Rough figures, taken from calculations and perturbed at random

[approximate DFT-HSE06] cubic Y2O3 in Ia-3, Ge on Y's site next to interstitial O: binding energy (positive if they attract) (Ge_Y(+1) + O_i(+1) → Ge_Y–O_i(+2)) = 0.4 eV
[approximate DFT-HSE06] wurtzite AlN in P6₃mc, B substitutional on Al paired with a Si substitutional on Al: binding energy (positive if they attract) (B_Al(0) + Si_Al(-1) → B_Al–Si_Al(-1)) = 0.77 eV
[approximate DFT-HSE06] α-quartz SiO₂ in P3₂21, Ga substitutional on Si paired with a N substitutional on O: binding energy (positive if they attract) (Ga_Si(-1) + N_O(-1) → Ga_Si–N_O(-2)) = -1.44 eV
[approximate DFT-HSE06] monoclinic Ga₂O₃, C substitutional on O paired with a Mg substitutional on Ga: binding energy (positive if they attract) (C_O(-1) + Mg_Ga(-1) → C_O–Mg_Ga(-2)) = -1.65 eV
[approximate DFT-HSE06] ZB GaAs, In substitutional on Ga paired with a vacancy on the Ga sublattice (remark: In_Ga–v_Ga can rearrange into a lower defect; v_Ga can rearrange into a lower defect): binding energy (positive if they attract) (between neutral defects) = 0.26 eV
[approximate DFT-HSE06] HfSiO4 in I41/amd, Al on Si's site next to Ti on Hf's site: binding energy (positive if they attract) (Al_Si(+1) + Ti_Hf(+1) → Al_Si–Ti_Hf(+2)) = 0.49 eV
[approximate DFT-HSE06] monoclinic ordered Hf₀.₅Zr₀.₅O₂ in Pc, Al substitutional on Zr paired with a Sr substitutional on Hf, an ordered alloy: binding energy (positive if they attract) (Al_Zr(-1) + Sr_Hf(-2) → Al_Zr–Sr_Hf(-3)) = -0.37 eV
[approximate DFT-HSE06] baddeleyite (ZrO₂), Cl substitutional on O paired with a N substitutional on O: binding energy (positive if they attract) (between neutral defects) = 3.4 eV